Approximate values from a learned model (not first-principles results)

Calculations on Ba6Y2Co4O15 in P2/c with ML-r2SCAN+U yield a hole effective mass m_h* of 16.2 m₀.
With ML-r²SCAN, we obtain for Ba3AsP in R-3c a hole effective mass m_h* of 0.86 m₀.
With ML-r²SCAN, we obtain for As2OSe2 in P-1 a hole effective mass m_h* of 1.20 m₀.
With ML-r2SCAN+rVV10, we obtain for TbO(NO3) in P-42_1m a hole effective mass m_h* of 3.8 m₀.
With ML-r2SCAN+rVV10, we obtain for Rb2AgMgCl5 in Cmc2_1 a hole effective mass m_h* of 4.2 m₀.
Calculations on ScAl3As4O16 in I4_1md with ML-r2SCAN+rVV10, averaged at 300 K yield a ⟨m_h*⟩ of 1.88 m₀.
Calculations on Ba3InAu6F25 in I422 with ML-r²SCAN yield a hole effective mass m_h* of 14.0 m₀.
With ML-r²SCAN, we obtain for ZnF2·H2O in Cmcm a hole effective mass m_h* of 2.43 m₀.
Calculations on Ba20TlSn6N3F8 in P3m1 with ML-r2SCAN+rVV10 yield a hole effective mass m_h* of 0.87 m₀.
Calculations on NaMg4Fe2H13 in P6_3/mmc with ML-r²SCAN yield a hole effective mass m_h* of 19.1 m₀.
Calculations on La2MgSnS6 in P6_3/m with ML-r2SCAN+rVV10, averaged at 300 K yield a ⟨m_h*⟩ of 1.02 m₀.
With ML-r2SCAN+rVV10, we obtain for Sr5Ge2Bi2 in Cmce a hole effective mass m_h* of 0.80 m₀.
Calculations on Ca3Zn3W2O12 in P-1 with ML-r²SCAN yield a hole effective mass m_h* of 4.9 m₀.
With ML-r2SCAN+rVV10, we obtain for C14H6BiBrY2O4 in P-1 a hole effective mass m_h* of 4.1 m₀.
With ML-HSE06 with spin-orbit coupling where it matters, averaged at 300 K, over all directions, we obtain for CdGa2As2Te in Pca2_1 an average hole effective mass (HSE06) of 0.37 m₀.
Calculations on BeThN2 in P2/c with ML-r²SCAN yield a hole effective mass m_h* of 0.91 m₀.
With ML-r²SCAN, we obtain for LaWTeO6 in P-31c a hole effective mass m_h* of 4.1 m₀.
With ML-r²SCAN, we obtain for AlTaO4 (aluminum orthotantalate) in I-4m2 a hole effective mass m_h* of 2.18 m₀.
Calculations on BaSrZrIO8 in P1 with ML-r²SCAN yield a hole effective mass m_h* of 9.0 m₀.
Calculations on Rb2Te5 in C2/m with ML-r2SCAN+rVV10 yield a hole effective mass m_h* of 0.33 m₀.
With ML-r²SCAN, we obtain for Mg5VSe3O3 in Pmmn a hole effective mass m_h* of 9.8 m₀.
With ML-r2SCAN+rVV10, we obtain for K2LiCaBr5 in Cmc2_1 a hole effective mass m_h* of 3.7 m₀.
With ML-r2SCAN+rVV10, we obtain for NaAlTeS in P3m1 a hole effective mass m_h* of 0.84 m₀.
Calculations on RbLi(NO3)2 in P-42_1m with ML-r²SCAN yield a hole effective mass m_h* of 18.4 m₀.
With ML-r²SCAN, we obtain for MgB3N3Se in P4mm a hole effective mass m_h* of 0.77 m₀.
With ML-r2SCAN+rVV10, we obtain for KRb2CdHgCl7 in I4/mmm a hole effective mass m_h* of 1.14 m₀.
Calculations on SrCoOS in Cmcm with ML-r²SCAN yield a hole effective mass m_h* of 3.4 m₀.
Calculations on ScInAl2O6 in Pna21 with ML-r²SCAN yield a hole effective mass m_h* of 7.5 m₀.
With ML-r²SCAN, we obtain for La3AgSnS7 in P6_3 a hole effective mass m_h* of 1.51 m₀.
Calculations on K3MgCl5 in I4/mcm with ML-r²SCAN yield a hole effective mass m_h* of 3.7 m₀.
With ML-r²SCAN, we obtain for Be2B6O11 in P-1 a hole effective mass m_h* of 3.4 m₀.
With ML-r2SCAN+rVV10, we obtain for Hg2(H4TeO6)(H6TeO6)·2H2O in P-1 a hole effective mass m_h* of 4.8 m₀.